formula & symmetry & system & functional & remark & result \\
\hline
Ti(0001) on YTaO4(−111) (M′-fergusonite structure) & - & - & ML-r²SCAN+rVV10 with HSE06 band edges & - & n-SBH 1.3 eV \\
Fe$_{8}$As$_{7}$RuO$_{24}$ & Pnma & - & ML-r²SCAN+U & - & modulus of rigidity (G) 42 GPa \\
M′-neodymium tantalate & - & (010) face & ML-DFT (r2SCAN) & 4f levels left out & valence band maximum below the vacuum level 7.5 eV \\
AlGaAs$_{2}$ channel with an a-Zr$_{0.7}$Al$_{0.3}$O$_{1.85}$ dielectric & - & - & ML-r²SCAN with hybrid band edges & a learned potential made the glass; this method failed a lab check & conduction band offset (CBO, Zr$_{0.7}$Al$_{0.3}$O$_{1.85}$ minus AlGaAs$_{2}$) 1.0 eV \\